Machine-learning estimates, not calculations

ML-estimated r²SCAN+rVV10 predicts that Fm-3m LaSe(100) on F-43m CdS(110) (remark: this method failed a lab check: work of separation) has a work of separation (WoS) of 1.04 J m-2. ML-estimated r²SCAN+rVV10 predicts that Cu(100) (Fm-3m) on top of Sn(100) (I4_1/amd) has a work of separation (WoS) of 2.07 J m-2. ML-estimated r²SCAN+rVV10 gives GaPO4(0001) (P3_121) on top of SiO2(101) (I-42d) a work of separation (WoS) of 2.96 J m-2. ML-estimated r²SCAN+rVV10 gives RbAlF4(001) (P4/mbm) on top of BiGaO3(100) (Pcca) a work of separation (WoS) of 0.36 J m-2.